# Predictions of a model fitted to DFT for possibly hypothetical materials

According to ML-DFT (r2SCAN), Ca2Zr3O8 [P-1] has a bulk modulus of 124 GPa.